Surrogate-model predictions

crystal & space group & system & theory & remark & result \\
\hline
zinc-blende Si$_{0.5}$Ge$_{0.5}$ & - & pair made of Co in an interstitial position and Ni in an interstitial position, an ordered alloy & surrogate HSE06 & shallow levels aren't counted & transition level ε(0/+1) measured from the VBM 0.95 eV \\
β-Si$_{3}$N$_{4}$ & No. 176 & pair made of a substitutional Ga impurity at the Si site and a substitutional Zn impurity at the Si site & ML-HSE06 & shallow levels aren't counted & transition level ε(-1/0) measured from the VBM 0.62 eV \\